Properties predicted by machine learning for real and hypothetical materials

Sr6La9Y20Co2Rh3 [R3m]
functional: ML-DFT (r2SCAN)
G: 17.3 GPa

MgOs3Si4 [Cmme]
functional: ML-r2SCAN+rVV10
G: 127 GPa

a-Mg0.6Tb0.4O1.2/Ge interface
functional: ML-r2SCAN with hybrid band edges
remark: a learned potential made the glass; this method failed a lab check; 4f levels left out
CBO (Mg0.6Tb0.4O1.2 relative to Ge): 2.47 eV

As solute in Ni at 600 K
functional: ML-DFT (r2SCAN)
grain boundary segregation free energy: -0.63 eV

cubic PtYSb [F-43m], C-on-Sb substitution (C_Sb)
functional: ML-DD-RSH-CAM
remark: further charges may be stable
(+1/0) charge transition level above the VBM: 0.01 eV

trigonal Ga4Au2O9 [P-3c1], at a temperature of 300 K
functional: ML-DFT (r2SCAN)
lattice thermal conductivity κ_pure of isotopically pure material: 8.3 W/(m·K)

Ni(111)/NaF(001) interface
functional: ML-r2SCAN+rVV10 with HSE06 band edges
n-SBH: 4.02 eV

hexagonal In9Co2Ca(20-21) surface [P6/mmm]
functional: ML-RPBE
adsorption energy of atomic hydrogen at the GGA-RPBE level: -0.27 eV

orthorhombic Al2ZnO4(001) surface [Cmcm], from the bulk band edges
functional: ML-DFT (r2SCAN)
IP: 6.94 eV

amorphous (Al2O3)0.321(HfO2)0.3(ZrO2)0.271(Nb2O5)0.107
functional: ML-DFT (r2SCAN)
remark: a learned potential made the glass
static dielectric constant: 16.0

amorphous (ZrO2)0.701(ZnO)0.206(Ta2O5)0.031(HfO2)0.062
functional: ML-r2SCAN+rVV10
remark: a learned potential made the glass
mass density: 6.04 g/cm^3

tetragonal ZnBaAsF [P4/nmm], La-on-Ba substitution (La_Ba)
functional: ML-hybrid DFT (HSE06)
remark: further charges may be stable
(+1/0) charge transition level above the VBM: 1.06 eV

monoclinic Ag2Na2GeO4(010) surface [C2/c], from the bulk band edges
functional: ML-DFT (r2SCAN)
IP: 4.63 eV

rhombohedral Ti2AsPO8F2 [R3m]
functional: ML-hybrid DFT (HSE06)
predicted band gap: 4.35 eV

V3Sb on GaN(0001)
functional: ML-DFT (r2SCAN)
interfacial energy: 1.02 J/m²

monoclinic Al2Ca4Si2S11 [C2], Ca vacancy (V_Ca)
functional: ML-hybrid DFT (HSE06)
remark: further charges may be stable
(0/-1) charge transition level above the VBM: 0.85 eV

LaScO3/SrHfO3 on SrTiO3(001)
functional: an ML model of a dielectric-dependent hybrid with spin–orbit coupling
remark: this method failed a lab check
VBO (LaScO3 relative to SrHfO3): 0.56 eV

Th3TeC4 [P4/mmm], (100) surface
functional: ML-r2SCAN+rVV10
specific surface energy: 1.02 J/m²

tetragonal WSi2(001)/hexagonal ThIr5(10-10), coincidence cell 4
functional: ML-r2SCAN+rVV10
remark: this method failed a lab check
work per unit area to separate the interface into two free surfaces: 4.49 J/m²

crystalline CrNb on amorphous ZrO2 with 2 O/nm² between them
functional: ML-DFT (r2SCAN)
remark: a learned potential made the glass; this method failed a lab check
effective metal work function: 3.71 eV

IrTe2 contact to monolayer ZrNCl
functional: ML-r2SCAN+rVV10 with HSE06 band edges
remark: this method failed a lab check
n-SBH: 0.45 eV

rhombohedral YSn2Se [R-3m]
functional: ML-DFT-PBEsol
bulk resistivity at room temperature: 30.3 μΩ cm

monoclinic Th4As3S [P2/c]
functional: ML-r2SCAN+rVV10
predicted band gap: 0.00 eV

Sc2MgS4 thiospinel, H in an interstitial position (H_i), at the chemical potential limit most favorable to the defect
functional: ML-r2SCAN with HSE06 band edges
remark: further charges may be stable
formation energy (E_F = E_g/2): 1.33 eV

rhombohedral Sn3InGeTe5 [R3m]
functional: ML-r2SCAN+rVV10
G: 19.8 GPa

Rb2SnAs2 [Ibam], (010) surface
functional: ML-r2SCAN+rVV10
IP: 2.93 eV

tetragonal Co2KSe2 [I-42m]
functional: ML-DFT (r2SCAN)
predicted band gap: 0.07 eV

orthorhombic Rb2Te3 [Pnma], Sb-on-Te substitution (Sb_Te)
functional: ML-r2SCAN+rVV10 with HSE06 band edges
remark: further charges may be stable
(+1/0) charge transition level above the VBM: 0.20 eV

amorphous La44Ti33Ge23 oxide
functional: ML-r2SCAN with HSE06's shift
remark: a learned potential made the glass; this method failed a lab check
predicted optical band gap E_g from the Tauc plot: 4.65 eV

amorphous S80As20
functional: ML-hybrid DFT (HSE06)
remark: a learned potential made the glass
predicted bandgap without tail states: 2.92 eV

monoclinic VBiO4 [C2/c], Cl-on-O substitution (Cl_O)
functional: ML-r2SCAN with HSE06 band edges
remark: further charges may be stable
(+1/0) charge transition level above the VBM: 2.27 eV

amorphous Al62La38 oxide
functional: ML-r2SCAN+rVV10
remark: a learned potential made the glass
mass density: 4.58 g/cm^3